# Values estimated by a neural network for real and hypothetical materials (not first-principles results)

According to ML-r²SCAN+rVV10 with HSE06 band edges, monolayer Sb2Te3/Td-MoTe2 (remark: this method failed a lab check) has an n-type SBH of 0.32 eV. According to ML-r²SCAN+rVV10 with HSE06 band edges, monolayer ZrS3/TiS2 (remark: this method failed a lab check) has an n-type SBH of 1.20 eV. According to ML-r²SCAN+rVV10 with HSE06 band edges, monolayer MoSSe (Se side down) on VS2 (remark: this method failed a lab check) has an n-type SBH of 1.66 eV. According to ML-r²SCAN+rVV10 with HSE06 band edges, monolayer GeS/Mg(10-10) (remark: this method failed a lab check) has an n-type SBH of 0.61 eV. According to ML-r²SCAN+rVV10 with HSE06 band edges, monolayer MoSSe (Se side down)/HfSiS (remark: this method failed a lab check) has an n-type SBH of 1.17 eV. At the ML-r²SCAN+rVV10 with HSE06 band edges level, monolayer SnS2/VN(100) (remark: this method failed a lab check) shows an n-type SBH of 0.14 eV. According to ML-r²SCAN+rVV10 with HSE06 band edges, monolayer ZrS2/As(01-12) (remark: this method failed a lab check) has an n-type SBH of 0.27 eV. At the ML-r²SCAN+rVV10 with HSE06 band edges level, monolayer ZrS2/TaS2 (remark: this method failed a lab check) shows an n-type SBH of 1.03 eV. At the ML-r²SCAN+rVV10 with HSE06 band edges level, monolayer WSSe (S side down)/Zr(0001) (remark: this method failed a lab check) shows an n-type SBH of 0.70 eV. According to ML-r²SCAN+rVV10 with HSE06 band edges, monolayer GaTe/NbN(100) (remark: this method failed a lab check) has an n-type SBH of 0.28 eV. At the ML-r²SCAN+rVV10 with HSE06 band edges level, monolayer SnS/Ir(100) (remark: this method failed a lab check) shows an n-type SBH of 0.80 eV. According to ML-r²SCAN+rVV10 with HSE06 band edges, monolayer SnSe2 on Cu(100) (remark: this method failed a lab check) has an n-type SBH of 0.14 eV. According to ML-r²SCAN+rVV10 with HSE06 band edges, monolayer MoSi2N4/NbSe2 (remark: this method failed a lab check) has an n-type SBH of 1.90 eV. At the ML-r²SCAN+rVV10 with HSE06 band edges level, monolayer Sb2Te3/NbSe2 (remark: this method failed a lab check) shows an n-type SBH of 0.55 eV. According to ML-r²SCAN+rVV10 with HSE06 band edges, monolayer arsenene on AuAl2(111) (remark: this method failed a lab check) has an n-type SBH of 0.64 eV. According to ML-r²SCAN+rVV10 with HSE06 band edges, monolayer SnS/HfSiS (remark: this method failed a lab check) has an n-type SBH of 1.60 eV. According to ML-r²SCAN+rVV10 with HSE06 band edges, monolayer HfS2 on VN(100) (remark: this method failed a lab check) has an n-type SBH of 0.26 eV. At the ML-r²SCAN+rVV10 with HSE06 band edges level, monolayer α-In2Se3 (octahedral In down)/TiS2 (remark: this method failed a lab check) shows an n-type SBH of 0.47 eV. At the ML-r²SCAN+rVV10 with HSE06 band edges level, monolayer SnS2/Ca2N (remark: this method failed a lab check) shows an n-type SBH of 0.14 eV. At the ML-r²SCAN+rVV10 with HSE06 band edges level, monolayer MoS2/Td-WTe2 (remark: this method failed a lab check) shows an n-type SBH of 0.52 eV. According to ML-r²SCAN+rVV10 with HSE06 band edges, monolayer MoTe2/Ag(111) (remark: this method failed a lab check) has an n-type SBH of 0.42 eV. At the ML-r²SCAN+rVV10 with HSE06 band edges level, monolayer arsenene/Pd(100) (remark: this method failed a lab check) shows an n-type SBH of 0.98 eV. At the ML-r²SCAN+rVV10 with HSE06 band edges level, monolayer PdS2/RhTe2 (remark: this method failed a lab check) shows an n-type SBH of 0.96 eV. According to ML-r²SCAN+rVV10 with HSE06 band edges, monolayer Sb2Te3 on As(01-12) (remark: this method failed a lab check) has an n-type SBH of -0.04 eV.